At the ML-HSE06 + spin-orbit coupling level, a MgSe/GaAs heterostructure on InP(001) (remark: this method failed a lab check) shows an electron barrier from the first layer into the second of -0.77 eV.